A fitted model's guesses for real and hypothetical materials:

AlV3O9 (C2/c) by ML-r²SCAN → V/N 15 Å^3/atom
triclinic Na2SrGeTeS3 (P1, triclinic) by ML-HSE06 → normal-incidence reflectance below the band gap 0.13